# Properties predicted by machine learning for possibly hypothetical materials (not calculations)

orthorhombic La$_{3}$Pt$_{4}$Al$_{7}$ (Immm) / ML-DFT (r2SCAN) / G-modulus 43 GPa
monoclinic SrYIn$_{2}$Bi$_{4}$ (Pm) / ML-r2SCAN+rVV10 / G-modulus 20 GPa
rhombohedral CsV$_{2}$SiO$_{5}$ (R$\bar{3}$c) / ML-r2SCAN+U / G-modulus 36 GPa
Pd6Pb2Bi (P-62m) / ML-DFT (r2SCAN) / G-modulus 24 GPa
half-Heusler ScRhTe / ML-r2SCAN+D4 / G-modulus 55 GPa
rhombohedral Hf$_{4}$Mg$_{2}$Zn$_{3}$Rh$_{6}$ (R$\bar{3}$m) / ML-DFT (r2SCAN) / G-modulus 57 GPa
hexagonal K$_{2}$HfO$_{3}$ (P6$_{3}$/mcm) / ML-DFT (r2SCAN) / G-modulus 49 GPa
rhombohedral Ti$_{3}$Al$_{4}$Ga$_{6}$W$_{2}$ (R3c) / ML-DFT (r2SCAN) / G-modulus 81 GPa